Neither calculated nor measured, every value below is a machine-learned model's estimate of what the named method would find. Some random noise has been added.

Using ML-r2SCAN+rVV10, we find that the interfacial work of separation for a layer of Pt(111) on a substrate of tetragonal zirconia-type ZrO2(001) with B at a coverage of 0.58 ML sandwiched between them (remark: this method failed a lab check: a work of adhesion's change between two substrates) is 2.01 J m-2.
The pairing energy for neutral defects (energy released on pairing) that ML-HSE06 hybrid DFT assigns to a manganese-on-germanium substitution paired with an arsenic-on-silicon substitution (MnGe–AsSi) in zinc-blende SiGe (an ordered alloy) is about 2.0 eV.
Density functional theory with ML-HSE06 hybrid DFT puts the defect-pair binding energy (all species neutral, positive for attraction) for the nearest-neighbour configuration of the W monovacancy and substitutional B on the W site in ML WS2 at about 1.2 eV.
What does ML-r2SCAN meta-GGA give for the interface segregation energy (referenced to the dopant inside the semiconductor, negative if the best interface site attracts it) of substitutional As at an interface site in the Pt3Si/Ge(111) stack (remark: an idealized interface)? -1.1 eV.
We report the ML-HSE06 hybrid DFT neutral-interstitial binding energy for Si containing a single N interstitial attached to a single Se3V defect as 1.19 eV.
In ML-HSE06 hybrid DFT, the Eb (positive means attraction) for neutral defects associated with the copper–zirconium complex (Cu_{Al}–Zr_{Al}) in B3 AlAs is about 2.15 eV.
Based on ML-HSE06 hybrid DFT, the binding energy (positive if they attract) (between neutral defects) for a nearest-neighbor V_In–Hf_In pair in InGaZnO4 (P2/m, monoclinic, atomically ordered alloy) is estimated at 2.6 eV.
Method: ML-HSE06 hybrid DFT; property: complex binding energy (energy cost of separating the pair) for neutral defects; structure: the (P(Zn)–Hᵢ) defect complex in zinc selenide; value: 3.0 eV.
The ML-r2SCAN+rVV10 number for the relaxed film-substrate work of separation of Pd(001) on BaO-terminated BaTiO3(001) with 3.8 atoms/nm² of S between them (remark: this method failed a lab check: a work of adhesion's change between two substrates) is 0.9 J m-2.
Modelling a P-for-O substitution adjacent to interstitial Cr in zirconium silicate (I41/amd, #141) with ML-HSE06 hybrid DFT, one finds that the binding energy E_b (neutral pair from neutral constituents, positive if bound) is 4.2 eV.
The ML-HSE06 hybrid DFT data give the association energy (neutral defects, > 0 is attractive) for the Mg_Si–S_Ge complex in zinc-blende Si0.5Ge0.5 (F-43m, no. 216, chemically ordered alloy) as 2.71 eV.
In ML-HSE06 hybrid DFT, the pairing energy (isolated defects minus complex) for neutral defects associated with In on Ge's site next to Li on Si's site in zinc-blende SiGe (F-43m, an ordered alloy) is 1.1 eV.
Modelling the Pt(111)/Ga-terminated Ti2GaC(0001) junction incorporating O at a coverage of 3/4 ML (remark: not checked against measurements) with ML-r2SCAN meta-GGA, one finds that the work of separation is 0.6 J m-2.
Within the ML-HSE06 hybrid DFT approximation, the complex binding energy (positive means attraction) for neutral pair from neutral constituents for a pair made of interstitial Li and Mg on a lattice site in Si takes the value about 1.5 eV.
The ML-r2SCAN meta-GGA functional places the interface segregation energy (referenced to the dopant inside the semiconductor, negative if the best interface site attracts it) for an extra Li atom between lattice sites at the interface of Si(001) with an overlayer of Pd (fcc) (remark: an idealized interface) at -1.1 eV.
Density functional theory with ML-HSE06 hybrid DFT puts the E_bind for neutral defects (positive means attraction) for a N interstitial neighboring Si-site Ca (N_i–Ca_Si) in zinc-blende Si0.5Ge0.5 (chemically ordered alloy) at 1.62 eV.
In the ML-r2SCAN+rVV10 description of the Au(001)/IrSi(011) interface with 0.93 ML of O (remark: this method has passed no lab check, and failed one on pairs that react), the relaxed work of separation is 0.7 J m-2.
According to ML-r2SCAN+rVV10, the work of separation after relaxation for Bi(0001) in contact with LaScO3(010) across an interface containing H impurities at 6.1e14 cm⁻² (remark: this method failed a lab check: a work of adhesion's change between two substrates) equals about 0.2 J m-2.
